These calculated values have been blurred a little, so none is exact

compound; space group; system; functional; remark; result
w-aluminum nitride; -; C_N-Ge_Al pair; approximate HSE; -; (0/2-) level's depth below the conduction band minimum -0.27 eV
HfZrO4; Pc; N on O's site next to Ti on Hf's site, an ordered alloy; approximate HSE; -; E_bind (positive if bound) for neutral defects -0.12 eV
ordered Si0.5Ge0.5; F-43m, No. 216; C interstitial migration, ordered zinc-blende, q = 0; approximate r²SCAN; -; Em (3D) 0.95 eV
c-boron nitride; -; Be_B-V_N pair; approximate HSE; -; (0/1-) level's depth below the conduction band minimum 0.62 eV
cubic Sc2O3; Ia-3; Si on Sc's site next to a vacancy of O; approximate HSE; -; E_bind (positive if bound) for Si_Sc′ + V_O^× → (Si_Sc–V_O)′ 1.58 eV
alpha-alumina; R-3c, No. 167; Zn_Al; approximate HSE; -; (0/1-) level relative to the valence band maximum 0.96 eV
monoclinic hafnium oxide; -; Ti_Hf-H_i pair; approximate HSE; -; E_bind (positive if bound) for Ti_Hf′′ + H_i′ → (Ti_Hf–H_i)′′′ 0.09 eV
beta-silicon nitride; -; B_Si; approximate HSE; -; (0/1-) level relative to the valence band maximum 0.61 eV
2H-MoS2; P63/mmc; P on S's site next to a vacancy of S; approximate HSE; P_S–v_S(-2) has its parts in two layers; (1-/2-) level's depth below the conduction band minimum 0.57 eV
YAG; Ia-3d, No. 230; C interstitial migration, garnet, q = -2; approximate HSE; -; Em (3D) 1.32 eV
B1 magnesium oxide; -; Ga_Mg-N_O pair; approximate HSE; -; (0/2-) level relative to the valence band maximum 6.18 eV
lanthanum aluminate; R-3c, No. 167; Hf interstitial migration, rhombohedral, q = +4; approximate r²SCAN; In r2SCAN a form with the displaced host atom further from the guest, or the host further rearranged, lies up to 0.5 eV below the lowest compact form; Em (3D) 3.7 eV
4H-SiC; P63mc; interstitial N next to interstitial N; approximate HSE; the host may rearrange around N_i–N_i(+2); (2+/0) level relative to the valence band maximum 1.93 eV
Si2N2O; Cmc21; N on O's site next to N on O's site; approximate HSE; -; (0/2-) level relative to the valence band maximum 2.52 eV
cubic yttrium oxide; -; Si_Y-O_i pair; approximate HSE; -; E_bind (positive if bound) for Si_Y^• + O_i′′ → (Si_Y–O_i)′ 0.63 eV
monoclinic zirconia; -; Al_Zr-H_i pair; approximate HSE; -; E_bind (positive if bound) for Fermi energy at mid-gap 0.97 eV
α-quartz silica; P3_221, No. 154; C_O-Na_i pair; approximate HSE; C_O–Na_i(+2) may not be converged; E_bind (positive if bound) for C_O^• + Na_i^• → (C_O–Na_i)^•• -0.18 eV
hexagonal germanium dioxide; -; Ti_Ge; approximate HSE; -; (1+/0) level relative to the valence band maximum 0.19 eV
monoclinic gallium oxide; -; N_O-Li_i pair; approximate HSE; -; E_bind (positive if bound) for N_O^× + Li_i^• → (N_O–Li_i)^• -0.01 eV
bixbyite indium oxide; Ia-3, No. 206; N_O-Zn_In pair; approximate HSE; -; E_bind (positive if bound) for N_O^•••• + Zn_In′ → (N_O–Zn_In)^••• 2.6 eV
diamond-cubic germanium; -; Al_Ge-Ga_Ge pair; approximate HSE; "Al_Ge–Ga_Ge(0) may not be converged; Al_Ge–Ga_Ge(-1) may not be converged"; (0/1-) level relative to the valence band maximum 0.04 eV
diamond cubic silicon; Fd-3m, No. 227; Sn_Si-Li_i pair; approximate HSE; -; E_bind (positive if bound) for Fermi energy at mid-gap -0.05 eV
zinc telluride; F-43m, No. 216; S interstitial migration, zinc-blende, q = -2; approximate HSE; -; Em (3D) 0.89 eV
IGZO; P2/m, No. 10; Ga_Zn-Ga_Zn pair, ordered alloy structure; approximate HSE; -; E_bind (positive if bound) for Fermi energy at mid-gap -0.25 eV
lithium tantalate; R3c, No. 161; Si interstitial migration, rhombohedral, q = +2; approximate HSE; -; Em (3D) 2.92 eV
wurtzite zinc oxide; -; Ag_Zn-In_Zn pair; approximate HSE; -; E_bind (positive if bound) for Ag_Zn′ + In_Zn^• → (Ag_Zn–In_Zn)^× 0.39 eV
hexagonal gallium nitride; -; Ge_Ga-Sn_Ga pair; approximate HSE; at or just beyond a band edge in HSE06; (2+/0) level relative to the valence band maximum 3.21 eV
tin dioxide; P4_2/mnm, No. 136; In interstitial migration, rutile, q = +3; approximate r²SCAN; -; migration barrier Em in the [0 0 1] direction 0.57 eV
cubic indium phosphide; F-43m, No. 216; O_P-H_i pair; approximate HSE; -; E_bind (positive if bound) for O_P^• + H_i^• → (O_P–H_i)^•• 1.05 eV
cuprous oxide; Pn-3m, No. 224; Zn_Cu-H_i pair; approximate HSE; -; E_bind (positive if bound) for Zn_Cu^• + H_i^× → (Zn_Cu–H_i)^• 0.06 eV
carbon; Fd-3m, No. 227; O_C-P_C pair; approximate HSE; -; E_bind (positive if bound) for O_C′ + P_C^• → (O_C–P_C)^× 2.71 eV
A-type lanthanum oxide; -; Si_La-O_i pair; approximate HSE; -; E_bind (positive if bound) for Fermi energy at mid-gap 0.97 eV